| Formula | Space group | Method | Result |
|---|---|---|---|
| Rb₃EuZr₃Ge₂O₁₃ | I222 | ML-r2SCAN meta-GGA | E_form -2.8 eV per atom |
| La₈TiZn₄Ge₃O₂₄ | P3 | ML-r2SCAN meta-GGA | valence-band hole effective mass 2.3 m_e |